Calculated results with some random noise added

ferroelectric orthorhombic hafnia, vacancy-Sc pair (V_O–Sc_Hf); approximate hybrid DFT (HSE06); trap level Et − Ev (+/0): 4.39 eV
wurtzite gallium(III) nitride (P63mc), F-Al pair (F_N–Al_Ga); approximate hybrid DFT (HSE06); Eb (positive = bound) for neutral defects: 0.16 eV